# Predictions of a model fitted to DFT

Hf<sub>2</sub>ZrO<sub>3</sub>N<sub>2</sub> [Cmcm, orthorhombic], H<sub>i</sub> defect by ML-HSE06 (remark: further charges may be stable) -> transition level above valence band (+1/0) 3.23 eV
1L-GaSe supported on Cu<sub>3</sub>Au(111) by ML-r2SCAN+rVV10 with HSE06 band edges (remark: this method failed a lab check) -> electron barrier 0.77 eV